Predictions of a model fitted to DFT for known or invented materials (not first-principles results)

ML-r²SCAN+rVV10 run on Sc3InTeP2Se9 [Pmmn] finished: density of states effective mass of holes = 2.71 m0
ML-r²SCAN+rVV10 run on AlGaS₃ [Ama2] finished: density of states effective mass of holes = 2.97 m0
ML-r²SCAN+U run on AlSbO₂F₂ [C2/c] finished: density of states effective mass of holes = 2.93 m0
ML-DFT-r2SCAN run on KY(SeO₄)₂ [Pna2₁] finished: density of states effective mass of holes = 10.2 m0
ML-DFT-r2SCAN run on ZnSiF₆ [R-3] finished: density of states effective mass of holes = 13.5 m0
ML-DFT-r2SCAN run on LaZrNpBiH₂O₉ [P3] finished: density of states effective mass of holes = 14.4 m0
ML-r²SCAN+rVV10 run on VF₅ [I4/m] finished: density of states effective mass of holes = 20.7 m0
ML-DFT-r2SCAN run on orthorhombic perovskite SrPuO₃ finished: density of states effective mass of holes = 2.59 m0
ML-r²SCAN+rVV10 run on K₃H₂Cl [P-3m1] finished: density of states effective mass of holes = 11.6 m0
ML-r²SCAN+rVV10 run on Ba₄Sr₄Ge₃Te₉S₅ [P2₁/c] finished: density of states effective mass of holes = 0.81 m0
ML-DFT-r2SCAN run on GdBe2Ga4O8(GaO3) [Pna21] finished: density of states effective mass of holes = 9.2 m0
ML-r²SCAN+U run on RbCoO2 [Cmce] finished: density of states effective mass of holes = 9.5 m0
ML-DFT-r2SCAN run on RbK₂Ni₂F₇ [I4/mmm] finished: density of states effective mass of holes = 25.4 m0
ML-r²SCAN+rVV10 run on C₁₀H₉Br₄Zn₃Pt [P2₁/m] finished: density of states effective mass of holes = 5.1 m0
ML-r²SCAN+rVV10 run on CsMnO [Immm] finished: density of states effective mass of holes = 6.6 m0
ML-DFT-r2SCAN run on Na₄BeN₂ [R-3m] finished: density of states effective mass of holes = 10.2 m0
ML-r²SCAN+rVV10 run on SrAg₂GeSe₂S₂ [Fmm2] finished: density of states effective mass of holes = 0.49 m0
ML-DFT-r2SCAN run on Ag₂As₃ [C2/m] finished: density of states effective mass of holes = 1.04 m0
ML-r²SCAN+rVV10 run on Ca₄Sb₂As₄S₄O₇ [C2/c] finished: density of states effective mass of holes = 3.41 m0
ML-r²SCAN+rVV10 run on B₂S₃ [C2/c] finished: density of states effective mass of holes = 2.24 m0
ML-r²SCAN+rVV10 run on S₆H₇Cl₂F [P-1] finished: density of states effective mass of holes = 5.5 m0
ML-DFT-r2SCAN run on AlHfTaO₆ [P4/nmm] finished: density of states effective mass of holes = 1.74 m0
ML-r²SCAN+U run on Y₂Fe₂O₇ [I4₁/a] finished: density of states effective mass of holes = 4.4 m0
ML-DFT-r2SCAN run on Ba₂In(ONa)₇ [C2/c] finished: density of states effective mass of holes = 10.6 m0
ML-DFT-r2SCAN run on Ni₂CaCu₂ZnO₆ [P4/mmm] finished: density of states effective mass of holes = 2.60 m0
ML-r²SCAN+rVV10 run on NaSbBr₄ [C2/c] finished: density of states effective mass of holes = 3.33 m0
ML-DFT-r2SCAN run on LiAgO [I4/mmm] finished: density of states effective mass of holes = 2.84 m0
ML-r²SCAN+rVV10 run on MnIn₂Se₃Te [Cm] finished: density of states effective mass of holes = 2.11 m0
ML-DFT-r2SCAN run on GdNi₃(OH)₆Cl₃ [P-3m1] finished: density of states effective mass of holes = 6.9 m0
ML-r²SCAN+rVV10 run on Ni₂OF₂ [P2₁/m] finished: density of states effective mass of holes = 7.1 m0
ML-r²SCAN+rVV10 run on KNaSn₂I₆ [P1] finished: density of states effective mass of holes = 0.52 m0
ML-DFT-r2SCAN run on Sm₂Sb₂Zr₃O₁₂ [P2₁/c] finished: density of states effective mass of holes = 3.24 m0